Formula & Space group & Case & Method & Result \\
\hline
Na$_{2}$MgSc$_{2}$Te$_{5}$ & #156 & temperature: 300 & ML-r2SCAN+rVV10 & average lattice thermal conductivity κ$_{L}$ at 300 K without isotope scattering (Boltzmann transport equation, r2SCAN) 1.60 W m-1 K-1 \\
Ag2ScTlTe4 & I-4 & at 300 K & ML-r2SCAN+rVV10 & isotopically pure lattice thermal conductivity 0.50 W m-1 K-1 \\